Learned estimates of DFT results for possibly hypothetical materials.

## rhombohedral Mg$_5$SeS$_4$(11$\bar{2}$0) surface (No. 160), from the bulk band edges
ML-HSE06 results
VBM depth below vacuum: 6.56 eV

## trigonal Ni$_3$CaTa$_2$O$_9$(0001) surface (No. 164), from the bulk band edges
ML-HSE06 results
VBM depth below vacuum: 5.71 eV

## trigonal SrAs$_2$O$_6$(2$\bar{1}$$\bar{1}$2) surface (No. 162), from the bulk band edges
ML-r2SCAN results
VBM depth below vacuum: 7.87 eV

## tetragonal LaCdAsO(001) surface (No. 129), from the bulk band edges
ML-HSE06 results
VBM depth below vacuum: 4.66 eV

## monoclinic PbSbF$_7$(001) surface (No. 4), from the bulk band edges
ML-HSE06 results
VBM depth below vacuum: 10.13 eV

## rhombohedral Pd$_6$IF$_{12}$(11$\bar{2}$0) surface (No. 148), from the bulk band edges
ML-r2SCAN results
VBM depth below vacuum: 5.94 eV

## monoclinic BaTeO$_3$(10$\bar{1}$) surface (No. 14), from the bulk band edges
ML-r2SCAN results
VBM depth below vacuum: 5.70 eV

## CrTi2O6 (C2/m), (10-1) surface, from the bulk band edges
ML-r2SCAN+U results
VBM depth below vacuum: 6.78 eV